Machine-learning estimates, not calculations

Formula  Method  Remark  Interfacial work of separation [J/m²]
fcc Co (100) on SrAs (10-10)  estimated r2SCAN+rVV10  this method failed a lab check: work of separation  2.2